Machine-learning estimates.

Crystal & Symmetry & Method & Density of states at the Fermi level [per eV per atom] \\
\hline
Ta₂IrS₅ & C2/m & ML-r2SCAN & 0.31 \\
HfPt6Ga & P4/mmm & ML-r2SCAN & 0.47 \\
Ba₄Sr₃MgAu₁₆ & Cmcm & ML-r2SCAN & 0.33 \\
MnCu2Fe2 & P-43n & ML-r2SCAN & 0.58 \\